At the ML-r2SCAN with HSE06 band edges level, N on O's site in Cd3Nb6O11 (P-3m1) (in the growth that favours it most) (remark: further charges may be stable) shows a formation energy in the 0 charge state with the Fermi level at the valence band maximum of 1.09 eV.
At the ML-r2SCAN+rVV10 with HSE06 band edges level, S-site F in trigonal platinum disulfide (PtS2) (P-3m1) (in the growth that favours it most) (remark: further charges may be stable) shows a formation energy in the 0 charge state with the Fermi level at the valence band maximum of 1.23 eV.
At the ML-r2SCAN with HSE06 band edges level, H in an interstitial position in monoclinic scandium(III) selenide (Sc2Se3) (C2/m) (in the growth that favours it most) (remark: further charges may be stable) shows a formation energy in the 0 charge state with the Fermi level at the valence band maximum of 2.04 eV.
According to ML-r2SCAN+rVV10 with HSE06 band edges, Zn in an interstitial position in monoclinic Rb2PbUS4 (P2/m) (in the growth that favours it most) (remark: further charges may be stable) has a formation energy in the 0 charge state with the Fermi level at the valence band maximum of 2.19 eV.
According to ML-r2SCAN+rVV10 with HSE06 band edges, Hg-site La in monoclinic HgZn2Se3 (Cc) (in the growth that favours it most) (remark: further charges may be stable) has a formation energy in the 0 charge state with the Fermi level at the valence band maximum of 2.26 eV.
At the ML-r2SCAN with HSE06 band edges level, Cu-site Mg in keutschite (AgCu2AsS4) (in the growth that favours it most) (remark: further charges may be stable) shows a formation energy in the 0 charge state with the Fermi level at the valence band maximum of 1.33 eV.
According to ML-r2SCAN with HSE06 band edges, Sc on Al's site in Al6Ga6MoWO24 (R-3) (in the growth that favours it most) (remark: further charges may be stable) has a formation energy in the 0 charge state with the Fermi level at the valence band maximum of 0.86 eV.
According to ML-r2SCAN with HSE06 band edges, H in an interstitial position in orthorhombic CdGaO(BO3) (Ccc2) (in the growth that favours it most) (remark: further charges may be stable) has a formation energy in the 0 charge state with the Fermi level at the valence band maximum of 2.00 eV.
According to ML-r2SCAN with HSE06 band edges, S-site Cl in tetragonal indium sulfide (in the growth that favours it most) (remark: further charges may be stable) has a formation energy in the 0 charge state with the Fermi level at the valence band maximum of 0.24 eV.
According to ML-r2SCAN with HSE06 band edges, As-site Se in orthorhombic zinc monoarsenide (in the growth that favours it most) (remark: further charges may be stable) has a formation energy in the 0 charge state with the Fermi level at the valence band maximum of 1.68 eV.
At the ML-r2SCAN with HSE06 band edges level, Ge-site Sr in tetragonal GeSiS4 (I-4) (in the growth that favours it most) (remark: further charges may be stable) shows a formation energy in the 0 charge state with the Fermi level at the valence band maximum of 3.26 eV.
At the ML-r2SCAN with HSE06 band edges level, interstitial H in AgCuIn2S4 (P21) (in the growth that favours it most) (remark: further charges may be stable) shows a formation energy in the 0 charge state with the Fermi level at the valence band maximum of 1.72 eV.